All results below come from a machine-learned surrogate that estimates what the named method would give; none is a calculation or measurement. Some random noise has been added.

For reference, the estimated HSE06 trap binding energy (last interstitial only, all species neutral, positive if trapped) for one Pd atom in an interstitial position attached to a cluster of one P substituted next to a vacancy in diamond cubic Si (Fd-3m) is 4.16 eV.
If estimated HSE06 is used for germanium (Ge) containing an extra Zr atom between lattice sites attached to a single Sn3V defect, the resulting sequential binding energy (energy with which the preformed neutral cluster holds one further neutral interstitial) is 1.9 eV.
Modelling C on Si's site next to Li on Si's site in diamond cubic Si (Fd-3m) with estimated HSE06, one finds that the complex binding energy (positive means attraction) for neutral defects is 1.0 eV.
Evaluating the incremental binding energy (separate cluster and interstitial minus the combined complex, all neutral) for diamond-cubic Ge (Fd-3m) containing an extra Hf atom between lattice sites attached to a monovacancy with four C substituted in its first shell with estimated HSE06 gives about 6.4 eV.
We consider a molybdenum interstitial adjacent to a vanadium interstitial in elemental silicon, for which the estimated HSE06 Eb (neutral defects, > 0 is attractive) is 0.72 eV.
The estimated HSE06 value of the total neutral-cluster binding energy for the dopant-decorated vacancy Bi3V in germanium is 5.1 eV.
Note on a complex of one vacancy and two C on adjoining lattice sites in Si with the Cu_i defect attached: interstitial detachment energy (cost of moving the added interstitial far from the cluster, all species neutral) with estimated HSE06 is 3.1 eV.
For an interstitial Zr atom attached to a single Bi4V defect in diamond cubic Si (Fd-3m) (remark: all defects neutral), estimated HSE06 gives the interstitial-to-cluster binding energy as about 0.97 eV.
The estimated HSE06 result for the pair binding energy (positive means attraction) for neutral defects of a pair made of a substitutional Zn dopant and a substitutional Cd dopant (Zn_Si–Cd_Si) in diamond cubic silicon is 1.3 eV.
When a dopant-vacancy complex of composition Ga2BV in diamond cubic elemental silicon (Fd-3m, cubic) is treated with estimated HSE06, the overall cluster binding energy (all species neutral, positive when more stable than the fully separated parts) is 3.5 eV.
The complex binding energy (energy released on pairing) for neutral defects that estimated HSE06 assigns to C on Si's site next to interstitial Pd in diamond cubic Si (Fd-3m) is 0.3 eV.
System: Ga on Si's site next to Sr on Ge's site in zinc-blende SiGe (F-43m, an ordered alloy); functional: estimated HSE06; binding energy (energy released on pairing) for neutral pair from neutral constituents: 0.7 eV.
As for the vacancy-dopant cluster SbV in Si with the Mn_i defect attached, the trapping energy (energy released when the neutral cluster binds one more neutral interstitial) with estimated HSE06 comes out at about 3.1 eV.
The estimated HSE06 binding energy (positive if they attract) (between neutral defects) for a palladium–rhenium defect pair (Pd_Ge–Re_Ge) in zincblende SiGe (No. 216, ordered mixed crystal) is 0.3 eV.
For a defect pair of a B atom occupying a Si lattice site and a H interstitial in zinc-blende Si0.5Ge0.5 (ordered mixed crystal), the estimated HSE06 E_bind (neutral pair from neutral constituents, positive = bound) is 1.80 eV.
